Estimates, from a fitted model

Each compound, then its ML-estimated bulk modulus B [GPa]
Zr3GeN 159
NaInS2O6 33.7
HoSc6VS13 76
B6Tl 138
AlCN2 121
Rb(FeSb3)4 83
YV2Si2 120
Y3N2 118